Estimates for ideal, clean interfaces

## Ag (110)/BaAgP (0001) junction
ML-predicted r2SCAN+rVV10 results
remark: this method failed a lab check: work of separation
interface separation energy: 0.79 J m⁻²

## LaPt2 (100)/Ti9Se2 (010) junction
ML-predicted r2SCAN+rVV10 results
interface separation energy: 2.53 J m⁻²

## TiSe2 (0001)/Ba4As2O (101) junction
ML-predicted r2SCAN+rVV10 results
remark: this method failed a lab check: work of separation
interface separation energy: 0.71 J m⁻²

## ZnSe (111)A/GaAs (111)A junction
ML-predicted r2SCAN+rVV10 results
interface separation energy: 0.87 J m⁻²

## YH2 (111)/HoMg (100) junction
ML-predicted r2SCAN+rVV10 results
interface separation energy: 1.52 J m⁻²

## Mg (10-10)/IrGe (101) junction
ML-predicted r2SCAN+rVV10 results
interface separation energy: 2.43 J m⁻²

## Sr2Ru3O10 (100)/CdCl2 (0001) junction
ML-predicted r2SCAN+rVV10 results
remark: this method failed a lab check: work of separation
interface separation energy: 0.3 J m⁻²

## Pd (111)/HfSi2 (010) junction
ML-predicted r2SCAN+rVV10 results
interface separation energy: 4.66 J m⁻²

## Fd-3m Ge(110) on Pn-3m SiC2N4(110)
ML-predicted r2SCAN+rVV10 results
interface separation energy: 0.87 J m⁻²

## ScRh3 (100)/ZnSe (100) junction
ML-predicted r2SCAN+rVV10 results
remark: this method failed a lab check: work of separation
interface separation energy: 2.65 J m⁻²

## PdS (101)/CaF2 (110) junction
ML-predicted r2SCAN+rVV10 results
interface separation energy: 0.5 J m⁻²

## TmAu (100)/hexagonal Co (0001) junction
ML-predicted r2SCAN+rVV10 results
interface separation energy: 3.46 J m⁻²